Machine-learning estimates, not calculations

Within ML-predicted r2SCAN+rVV10, tetragonal Hf3Ge2(110) grown on tetragonal ZrS(001) is found to have a work of separation of 1.74 J/m².
cubic Pt(110) grown on cubic Sc2O3(110) was studied in ML-predicted r2SCAN+rVV10 (remark: this method failed a lab check: work of separation), where its work of separation equals 1.8 J/m².
Within ML-predicted r2SCAN+rVV10, cubic YAg(110) grown on cubic TaC(100) is found to have a work of separation of 2.17 J/m².
cubic LaH2(110) grown on cubic Al(111) was studied in ML-predicted r2SCAN+rVV10, where its work of separation equals 1.21 J/m².
Within ML-predicted r2SCAN+rVV10, cubic ScPd3(100) grown on rhombohedral La4Ti3O12(10-14) (remark: this method failed a lab check: work of separation) is found to have a work of separation of 1.64 J/m².
Within ML-predicted r2SCAN+rVV10, hexagonal Hf5Si3(10-10) grown on rhombohedral Ti5Al2C3(0001) is found to have a work of separation of 4.21 J/m².
monoclinic NbSb2(001) grown on orthorhombic Y3GaO6(110) was studied in ML-predicted r2SCAN+rVV10 (remark: this method failed a lab check: work of separation), where its work of separation equals 1.41 J/m².
Cmcm TiSi2(010) on P-3m1 Ge2Sb2Te5(0001) was studied in ML-predicted r2SCAN+rVV10 (remark: this method failed a lab check: work of separation), where its work of separation equals 1.32 J/m².
Cmcm Pd3S(001) on Pm-3m SmRh(110) was studied in ML-predicted r2SCAN+rVV10, where its work of separation equals 2.86 J/m².
cubic CoSi(110) grown on tetragonal PbF4(001) was studied in ML-predicted r2SCAN+rVV10 (remark: this method failed a lab check: work of separation), where its work of separation equals 2.45 J/m².
Within ML-predicted r2SCAN+rVV10, Pnnm NiSb2(110) on Fd-3m Ge(110) (remark: this method failed a lab check: work of separation) is found to have a work of separation of 1.7 J/m².
hexagonal C(0001) grown on hexagonal CdSe(10-10) was studied in ML-predicted r2SCAN+rVV10 (remark: this method failed a lab check: work of separation), where its work of separation equals 0.24 J/m².